Approximate values: calculated results with some random noise added.

The predicted electron barrier height shift for interstitial B in the amorphous film of an a-Ti0.50(Si,Ge)0.50/Si0.5Ge0.5 contact (site 3, 3 Ti, 4 Ge and 1 Si neighbors, sample 16), using approximate HSE06 (Ansatz, unrelaxed), is -0.17 eV.
Applied to P_Si in the film at the a-Ti0.50Si0.50/Si interface (wide sample 5, site 19, coordination: 7 Ti, 2 Si), approximate HSE06 + spin-orbit coupling gives the electron barrier height shift as about -0.01 eV.
The approximate HSE06 + spin-orbit coupling prediction for the electron barrier height shift of the B_Si defect at film site 12 of Si/a-Ti0.33Si0.67 interface sample 1 (coordination environment: 4 Ti, 4 Si) is 0.10 eV.
Question: For the As-doped a-Mo0.33Si0.67/Si contact (sample 1, dopant on Si site 1 in plane 4, with 4 Si neighbors), what is the electron barrier height shift in approximate r2SCAN (Ansatz, on VASP's structure, k points: 4)? Answer: about -0.52 eV.
Here the electron barrier height shift for P for Si in plane 2 (site 4, with 1 Ti and 4 Si as neighbours) at a contact of amorphous Ti0.33Si0.67 on Si, sample 2 is given by approximate HSE06 + spin-orbit coupling as -0.25 eV.
The electron barrier height shift obtained with approximate HSE06 + spin-orbit coupling (Ansatz) for C for Si in the film (site 1, with 6 Ti and 2 Si as neighbours) at a contact of amorphous Ti0.50Si0.50 on Si, sample 11 is about -0.1 eV.
